Properties predicted by machine learning for materials that may not exist (not simulated directly)

formula; space group; case; theory; remark; result
Ni2InGaO5; P63/mmc; (10-10) surface; an ML model of the study of adsorption in HSE06 (starting from r2SCAN's structures); -; adsorption energy of S by HSE06 0.56 eV
Sr4AsNO; Cmcm; -; ML-HSE06; -; electronic permittivity 5.95
Ti4AgN2; Cmcm; -; ML-r²SCAN; -; bulk modulus 189 GPa
SrBi2O4(100) on a NaN3(01-12) substrate; -; -; ML-r2SCAN+rVV10 with HSE06 band edges; -; valence offset (film less substrate) 0.45 eV
NbRh3 contact on 3C-SiC(100); -; -; ML-r²SCAN; -; interface energy 1.55 J/m²
ZrN(001) with an Al3Sc(111) overlayer; -; -; ML-r2SCAN+rVV10; this method failed a lab check; work of separation 1.91 J/m²
SrHfO3; Pnma; Hf and Sr on each other's sites, charge: 0; ML-r²SCAN; -; energy to exchange two nearby atoms 4.48 eV
BaFBi (11-22) surface; P-6m2; -; ML-r²SCAN; -; work function 2.87 eV
SrScRbO3; P-1; -; ML-HSE06; -; predicted band gap 4.77 eV
MnPd4Au4; I4/mmm; -; ML-r²SCAN; -; predicted band gap 0.00 eV
AlZn2GaPN5; P1; -; ML-r2SCAN+rVV10; -; mean electron mass 0.33 m_e
Sc4SiC3; P63/mmc; -; ML-r²SCAN; -; shear modulus 94 GPa